{"formula": "ZnTiO₃ (0001) covered by Pt (110)", "xc": "ML-r²SCAN+rVV10 with HSE06 band edges", "remark": "this method failed a lab check", "electron barrier [eV]": 1.83}
{"formula": "Bi₂In₄S₉ (100) covered by Sb₂Te (0001)", "xc": "ML-r²SCAN+rVV10 with HSE06 band edges", "remark": "this method failed a lab check", "electron barrier [eV]": 0.10}
{"formula": "GdVO₄ (100) covered by LaMg (110)", "xc": "ML-r²SCAN+rVV10 with HSE06 band edges", "remark": "this method failed a lab check; 4f levels left out", "electron barrier [eV]": 0.36}
{"formula": "Na₂Se (111) covered by TbAs (100)", "xc": "ML-r²SCAN+rVV10 with HSE06 band edges", "remark": "this method failed a lab check; 4f levels left out", "electron barrier [eV]": 1.15}